Compound; Space group; Method; Absorption cross section per particle volume (C_abs/V) for a small sphere immersed in water, 700 to 1350 nm [μm²/μm³]
Hf4Si3V; Pmm2; ML-DFT-r2SCAN; 4.90